Estimates, from a fitted model

For each compound: ML-estimated band gap [electron volts]; ML-estimated enthalpy of formation [eV/atom]; ML-estimated indentation hardness [GPa]; ML-estimated volume per atom [Å³]; ML-estimated thermal conductivity [W/(m K)]
GaCoSeO is 1.4, -1.03, 4.39, 16.69, 5.4
Bi2HgSe4 is 0.60, -0.30, 0.85, 27.9, 0.62
In4O2Cl3 is 2.0, -1.34, 1.89, 23.3, 1.73
La2CCl2 is 0.75, -1.74, 2.72, 25.7, 2.19
Na2.3Li0.7Sb is 1.3, -0.59, 1.81, 25.7, 1.69
Li6Cu8Bi2RuO14 is 1.1, -1.28, 4.83, 11.52, 2.09
Rb3PrBr6 is 5.0, -2.12, 0.386, 40.1, 0.59
Na2(C3)Br is 4.2, -0.36, 1.79, 18.56, 2.61
CuSnRhS4 [Imma] is 0.9, -0.56, 3.97, 18.52, 2.39
Cs2Sn0.97In0.1I5.9 is 1.2, -1.06, 0.67, 44.4, 0.392
In2SiAg2S6 is 2.4, -0.63, 2.29, 22.4, 0.72
SnGaAlSr2H6 is 1.6, -0.38, 3.33, 14.77, 2.79
FeGeSe is 0.54, -0.31, 4.53, 16.83, 6.1
ZnBa2AlN3 is 2.1, -0.90, 6.1, 17.08, 1.55
Rb0.8K0.2YbS2 is 2.7, -1.99, 2.12, 26.0, 1.88
ordered Cd0.75Mg0.25O is 2.8, -1.75, 4.98, 12.16, 6.2
Sn2NCl is 1.6, -0.42, 1.70, 21.6, 2.39
Sr2As2Se3O2 is 1.9, -1.59, 1.95, 23.0, 1.11
Mo0.27Ir0.73Se2 is 0.75, -0.48, 5.5, 19.00, 4.68
Cs1.95K0.05PtCl6 is 2.2, -1.48, 0.99, 29.4, 0.70
Tl4Ge2Sb2S is 0.45, -0.10, 1.17, 28.6, 0.58
ZnMnS2 is 3.4, -1.02, 2.09, 20.6, 5.01
Pd3TiCs2O9 is 1.7, -1.37, 5.9, 16.35, 2.58
BaNa2Pd0.01Sn0.99S4 is 3.0, -1.38, 1.80, 25.9, 1.30
Cs2LiBiCl1.65I4.35 is 2.1, -1.29, 0.64, 40.0, 0.235
KLiSi2H2O4 is 6.8, -2.11, 3.08, 12.80, 2.09
Hg2AgAlSe4 [I-42m] is 0.9, -0.47, 1.12, 26.0, 0.53
Zn3YN3 is 1.8, -0.69, 8.8, 12.42, 5.8
Ag15Mn2Cs3S13 is 1.2, -0.47, 0.90, 22.4, 0.281
PdS1.95O0.05 is 0.8, -0.26, 3.31, 19.12, 30.8
Rb0.2K1.8Te is 2.4, -1.21, 0.387, 44.5, 1.54
Cu2KF7 is 2.7, -1.94, 2.31, 13.41, 1.89